Approximate values from a learned model

[ML-r²SCAN+rVV10] LiCl (001) covered by Mg (0001): film–substrate separation = 3.52 Å